Estimates only: a machine-learned model predicted what each named method would give, and no value below is a calculation or measurement. Some random noise has been added.

The bulk-to-interface transfer energy (dopant energy at the best interface site minus that in the semiconductor) that ML-r2SCAN assigns to P occupying one Ge site where Y3Si5 meets Ge(110) (remark: an idealized interface) is about -1.5 eV.
The relaxed interfacial work of separation for the interface between TiN(001) and HfO2(100) (polar orthorhombic hafnia structure) containing 7.1e14 atoms/cm² of F (remark: not checked against measurements), according to ML-r2SCAN, is 0.9 J/m2.
What does ML-HSE06 give for the binding energy (neutral pair relative to its separate neutral parts, positive if bound) of Ga2O3 (C2/m) with substitutional Cr on the Ga site sitting right next to the Fe-on-Ga substitution? about 1.08 eV.
The association energy (energy released on pairing, with all species neutral) for an interstitial Ta atom adjacent to one Al atom in an interstitial position in zinc-blende BAs, according to ML-HSE06, is 1.0 eV.
ML-r2SCAN relaxed work of separation for W(110) on Fe2P-type Pd2Si(0001) with O at an areal density of 2.8 nm^-2 where the two meet (remark: not checked against measurements): 2.7 J/m².
Based on ML-r2SCAN, the dopant segregation energy for a substitutional Sn atom at the boundary between Ge(111) and a film of C49-TiSi2 (C49) (remark: an idealized interface) is estimated at -0.38 eV.
In this work, the binding energy (energy released when two neutral defects form a neutral pair) for the 1NN complex of Ca at a site normally held by Si with Re occupying one Si site in β-Si3N4 at the ML-HSE06 level is 3.5 eV.
As for O at an interstitial site immediately neighbouring the Zr-on-Ga substitution in GaP (F-43m), the binding energy (drop in energy from two distant neutral defects to one neutral pair) with ML-HSE06 comes out at 2.5 eV.
Note on Ge occupying one W site and one Zr atom in an interstitial position on neighbouring sites in bulk 2H-WS2: pair binding strength (energy by which the neutral pair lies below its separate neutral constituents) with ML-HSE06 is about 2.2 eV.
Note on one Br atom in place of a host O atom adjacent to Ca occupying one Ti site in tetragonal SrTiO3: neutral complex binding energy with ML-HSE06 is 3.3 eV.
Next is interstitial C with one Co atom in an interstitial position as its nearest neighbour in germanium, where ML-HSE06 puts the binding energy (separated minus paired, all defects neutral) at about 1.8 eV.
The total binding energy for the AsSb3V complex in germanium (remark: all defects neutral), according to ML-HSE06, is 6.4 eV.
Density functional theory with ML-HSE06 puts the binding energy (cost of moving the two defects far apart, all species neutral) for the 1NN complex of Al on the Si sublattice with Sb at a site normally held by Si in Si at 1.8 eV.
ML-HSE06 puts the pair stabilization energy (energy saved by combining two neutral defects into a neutral complex) for a complex of one P atom in place of a host Si atom and a single S interstitial at nearest-neighbour separation in SiGe (F-43m) at 0.6 eV.
Method: ML-HSE06; property: pair dissociation energy (energy needed to split the neutral pair into isolated neutral defects); structure: Li on the Ge sublattice directly beside one Pd atom in place of a host Ge atom in SiGe, ordered as zinc blende (the real alloy is random); value: 0.43 eV.
For the interface between NiAl(110) and HfN(001) (rock salt structure) containing an amount of H equivalent to 1/2 ML (remark: not checked against measurements), the interfacial work of separation (both surfaces relaxed, impurity retained by the one that binds it more strongly) expected from ML-r2SCAN is 1.1 J/m².
ML-HSE06 puts the neutral-state binding energy for a complex of Ga on the B sublattice and a single B interstitial at nearest-neighbour separation in BAs (F-43m) at 0.5 eV.
The ML-HSE06 prediction for the binding energy of the nearest-neighbour configuration of an interstitial W atom and Li on a host lattice site in Ge (Fd-3m) (remark: all defects neutral) is 2.42 eV.
